| compound | symmetry | theory | transverse sound velocity [km/s] |
|---|---|---|---|
| V-Mn-Rh compound V2MnRh | No. 191 | ML-DFT (r2SCAN) | 3.2 |